Every entry in this file is a machine-learned estimate of what the listed functional would return, not a calculated or measured result. Some random noise has been added.

[ML-estimated HSE06] The complex binding energy for neutral defects (isolated defects minus complex) for an In(Ca)-O(F) pair in CaF2 (Fm-3m) is 5.46 eV.
The binding energy of the complex for neutral pair from neutral constituents (energy cost of separating the pair) that ML-estimated HSE06 assigns to Ga on Sr's site next to H on O's site in tetragonal SrTiO3 (I4/mcm) is 2.4 eV.
The value we adopt for the ML-estimated HSE06 pair binding energy for neutral defects (isolated defects minus complex) of Ag_i–Pt_i in hexagonal La2O3 (P-3m1) is 1.5 eV.
For the (Cl(i)–Zr(i)) defect complex in zinc selenide, the association energy for neutral pair from neutral constituents (positive means attraction) expected from ML-estimated HSE06 is 2.9 eV.
